Neural-network predictions for real and hypothetical materials (not calculations):

| formula | symmetry | functional | elastic constant C66 [GPa] |
|---|---|---|---|
| GaCoSi2Bi4 | Imma | ML-r²SCAN+rVV10 | 24.2 |